Estimated by a model fitted to DFT

{"compound": "P6322 Ni3N(10-11) on P63mc MgTe(10-10)", "method": "estimated r2SCAN+rVV10", "remark": "this method failed a lab check: work of separation", "work of separation [J/m^2]": 1.87}
{"compound": "BaAg2(011) (Imma) with an YCu5(11-21) (P6/mmm) overlayer", "method": "estimated r2SCAN+rVV10", "work of separation [J/m^2]": 1.75}
{"compound": "Ta2AlC(0001) (P6_3/mmc) with an yttrium dodecaboride (111) (Fm-3m) overlayer", "method": "estimated r2SCAN+rVV10", "work of separation [J/m^2]": 8.14}
{"compound": "aluminum(111) (Fm-3m) with a PrCd(111) (Pm-3m) overlayer", "method": "estimated r2SCAN+rVV10", "work of separation [J/m^2]": 1.97}
{"compound": "rhodium(111) in contact with calcium hexaboride-type lanthanum hexaboride (111)", "method": "estimated r2SCAN+rVV10", "remark": "this method has passed no lab check, and failed one on pairs that react", "work of separation [J/m^2]": 3.4}
{"compound": "thallium(10-10) (P6_3/mmc) with a Nb4O5(201) (P4_2/nmc) overlayer", "method": "estimated r2SCAN+rVV10", "work of separation [J/m^2]": 0.95}
{"compound": "boron(01-12) (R-3m) with a titanium digermanide (111) (Fddd) overlayer", "method": "estimated r2SCAN+rVV10", "remark": "this method failed a lab check: work of separation", "work of separation [J/m^2]": 2.69}
{"compound": "vanadium(110) (Im-3m) with a Ta4AlC3(0001) (P6_3/mmc) overlayer", "method": "estimated r2SCAN+rVV10", "work of separation [J/m^2]": 5.47}
{"compound": "Pm-3m TbMg(110) on F-43m GaSb(110)", "method": "estimated r2SCAN+rVV10", "remark": "this method failed a lab check: work of separation", "work of separation [J/m^2]": 1.73}
{"compound": "yttrium orthoaluminate (001) (Pnma) with a Nb5Te4(110) (I4/m) overlayer", "method": "estimated r2SCAN+rVV10", "remark": "this method failed a lab check: work of separation", "work of separation [J/m^2]": 0.69}
{"compound": "PdCu3(100) (Pm-3m) with a Pd7Se4(100) (P2_12_12) overlayer", "method": "estimated r2SCAN+rVV10", "work of separation [J/m^2]": 2.8}
{"compound": "Pnma CsPbBr3(010) on I-42m Cu2CdGeSe4(001)", "method": "estimated r2SCAN+rVV10", "work of separation [J/m^2]": 0.35}
{"compound": "Pm-3m TbMg(110) on R-3m Ba2NF(0001)", "method": "estimated r2SCAN+rVV10", "remark": "this method failed a lab check: work of separation", "work of separation [J/m^2]": 1.15}
{"compound": "silver zinc tin sulfide (001) (I-42m) with a Ba2ZrS4(001) (I4/mmm) overlayer", "method": "estimated r2SCAN+rVV10", "work of separation [J/m^2]": 0.61}
{"compound": "lanthanum(111) in contact with fluorite-type ceria(110)", "method": "estimated r2SCAN+rVV10", "remark": "this method failed a lab check: a work of adhesion's change between two substrates", "work of separation [J/m^2]": 2.62}
{"compound": "lanthanum aluminate (01-12) (R-3c) with a lanthanum nitride (100) (Fm-3m) overlayer", "method": "estimated r2SCAN+rVV10", "work of separation [J/m^2]": 1.33}
{"compound": "zinc(0001) (P6_3/mmc) with a ZrW2(111) (Fd-3m) overlayer", "method": "estimated r2SCAN+rVV10", "work of separation [J/m^2]": 3.43}
{"compound": "R-3m Ba3Nb2O8(0001) on P63mc InN(10-10)", "method": "estimated r2SCAN+rVV10", "work of separation [J/m^2]": 0.89}
{"compound": "silica(001) (I-42d) with a Nb3Te4(10-10) (P6_3/m) overlayer", "method": "estimated r2SCAN+rVV10", "remark": "this method failed a lab check: work of separation", "work of separation [J/m^2]": 1.26}
{"compound": "tellurium trioxide (0001) (R-3c) with a potassium hexafluorosilicate (111) (Fm-3m) overlayer", "method": "estimated r2SCAN+rVV10", "work of separation [J/m^2]": 0.35}
{"compound": "calcium fluoride (110) (Fm-3m) with a hafnium(0001) (P6_3/mmc) overlayer", "method": "estimated r2SCAN+rVV10", "remark": "this method failed a lab check: work of separation", "work of separation [J/m^2]": 0.85}
{"compound": "rhodium(111) in contact with C40-type vanadium disilicide (11−21)", "method": "estimated r2SCAN+rVV10", "remark": "this method has passed no lab check, and failed one on pairs that react", "work of separation [J/m^2]": 5.14}
{"compound": "Pm-3m NdHg(110) on P4/nmm BiOCl(001)", "method": "estimated r2SCAN+rVV10", "remark": "this method failed a lab check: work of separation", "work of separation [J/m^2]": 0.81}
{"compound": "potassium selenide (110) (Fm-3m) with a Cu3Au(110) (Pm-3m) overlayer", "method": "estimated r2SCAN+rVV10", "remark": "this method failed a lab check: work of separation", "work of separation [J/m^2]": 1.05}